Surrogate-model predictions

We ran surrogate r2SCAN+rVV10 on Cu(100) (Fm-3m)/NaF(100) (Fm-3m) (remark: this method failed a lab check: work of separation) and found that its work of interfacial separation is 0.4 J/m^2.